These calculated values have been blurred a little, so none is exact

compound & space group & case & method & result \\
\hline
monoclinic hafnium(IV) oxide & P2$_{1}$/c, #14 & (Mg$_\text{Hf}$–Ta$_\text{Hf}$) defect complex & approximate HSE06 & binding energy of the complex for Mg$_\text{Hf}^{2-}$ + Ta$_\text{Hf}^{-}$ ⇌ (Mg$_\text{Hf}$–Ta$_\text{Hf}$)$^{3-}$ (positive means attraction) -0.45 eV \\
4H-carborundum & - & (As$_\text{Si}$–F$_\text{C}$) defect complex & approximate HSE06 & transition level ε(2+/+) measured from the VBM 1.34 eV \\